Crystal	Symmetry	System	Method	Energy required to interchange two atoms on nearby lattice sites [eV]
Ra2Mo3N3	P-6m2	N and Mo on each other's sites, charge: 0	ML-r2SCAN meta-GGA	7.39